# A fitted model's guesses for materials that may not exist

With ML-r²SCAN+rVV10, we obtain for C12H19NOZn (space group P-1) a hole effective mass of 8.4 m_e.